These calculated values have been blurred a little, so none is exact

Task: estimate the approximate hybrid DFT (HSE06) result for Li on Zn's site next to Si on Ga's site in InGaZnO4 (P2/m) (an ordered alloy).
Answer: donor level (+/0) below E_c 2.48 eV

Task: estimate the approximate hybrid DFT (HSE06) result for the complex formed by a substitutional aluminum impurity at the yttrium site and a substitutional zirconium impurity at the yttrium site (Al_Y–Zr_Y) in bixbyite yttrium sesquioxide.
Answer: acceptor level (0/−) below E_c 0.48 eV

Task: estimate the approximate hybrid DFT (HSE06) result for an oxygen divacancy (V_O–V_O) in baddeleyite-type hafnium(IV) oxide.
Answer: acceptor level (0/−) below E_c 1.08 eV

Q: What does approximate hybrid DFT (HSE06) give for N on Ge's site next to interstitial H in diamond-cubic Ge (Fd-3m) (remark: at or just beyond a band edge in HSE06)?
A: The donor level (+/0) below E_c is 0.67 eV.

Q: What does approximate hybrid DFT (HSE06) give for the complex formed by a substitutional tungsten impurity at the hafnium site and a zirconium vacancy (W_Hf–V_Zr) in ordered Hf0.5Zr0.5O2 (No. 7) (an ordered alloy) (remark: a level of W_Hf–v_Zr may be missing)?
A: The transition level (0/2−) below E_c is 4.53 eV.

Q: What does approximate hybrid DFT (HSE06) give for a substitutional nitrogen impurity at the oxygen site (N_O) in rhombohedral lanthanum aluminium oxide (No. 167)?
A: The transition level (3+/0) below E_c is 3.89 eV.

Task: estimate the approximate hybrid DFT (HSE06) result for the complex formed by a substitutional calcium impurity at the aluminum site and a substitutional calcium impurity at the aluminum site (Ca_Al–Ca_Al) in α-aluminum(III) oxide.
Answer: double acceptor level (−/2−) below E_c 6.66 eV